Estimates for ideal, clean interfaces

compound, method, remark, result
monoclinic MoTe₂(001)/Ir(111) interface, ML-r2SCAN+rVV10, -, ideal work of separation (W_sep) 1.68 J m-2
Zr₂Ni(110)/MgSb₂O₆(101) interface, ML-r2SCAN+rVV10, this method failed a lab check: work of separation, ideal work of separation (W_sep) 4.81 J m-2
Pnnm PtGe2(010) on F-43m YNiSb(110), ML-r2SCAN+rVV10, this method failed a lab check: work of separation, ideal work of separation (W_sep) 1.92 J m-2
NdB₃O₆(101̄)/SrHfO₃(101) interface, ML-r2SCAN+rVV10, -, ideal work of separation (W_sep) 1.52 J m-2
Ni₃Sn₄(001)/CrB₄(101) interface, ML-r2SCAN+rVV10, -, ideal work of separation (W_sep) 2.47 J m-2
Pm-3m TiTc(100) on P-4m2 CdZnTe2(001) [zincblende (100)], ML-r2SCAN+rVV10, this method failed a lab check: work of separation, ideal work of separation (W_sep) 2.6 J m-2
Au(100)/MgGeO₃(110) interface, ML-r2SCAN+rVV10, this method failed a lab check: work of separation, ideal work of separation (W_sep) 0.7 J m-2
ZrSi₂(010)/CrB(010) interface, ML-r2SCAN+rVV10, -, ideal work of separation (W_sep) 4.81 J m-2
MoSi₂(101)/Ti₃SiC₂(0001) interface, ML-r2SCAN+rVV10, -, ideal work of separation (W_sep) 4.28 J m-2
P21 Te2O5(001) on Fm-3m Rb2S(111), ML-r2SCAN+rVV10, -, ideal work of separation (W_sep) 0.69 J m-2
MgSiAs₂(001)/SrO(100) interface, ML-r2SCAN+rVV10, -, ideal work of separation (W_sep) 0.49 J m-2
LaTe(100)/Ba₃GeO(010) interface, ML-r2SCAN+rVV10, this method failed a lab check: work of separation, ideal work of separation (W_sep) 0.64 J m-2
Pt₃Sn(111) coating on V-terminated V₃Si(111) (A15 structure), ML-r2SCAN+rVV10, "this method has passed no lab check, and failed one on pairs that react", separation work 4.24 J m-2
RbTbSe₂(0001)/SrGa₄O₇(110) interface, ML-r2SCAN+rVV10, -, ideal work of separation (W_sep) 0.47 J m-2
Cs(100)/MgBe₂N₂(101̄1) interface, ML-r2SCAN+rVV10, this method failed a lab check: work of separation, ideal work of separation (W_sep) 0.22 J m-2
RbHoS₂(112̄0)/InSe(0001) (P6₃/mmc) interface, ML-r2SCAN+rVV10, -, ideal work of separation (W_sep) 0.26 J m-2